Values estimated by a neural network

ML-r²SCAN run on CaBe2S3 (calcium beryllium sulfide) [Cc], (021) surface finished: surface energy = 0.55 J/m2
ML-r²SCAN run on Sc3B5Sb [P-6m2] finished: energy of formation = -0.78 eV/atom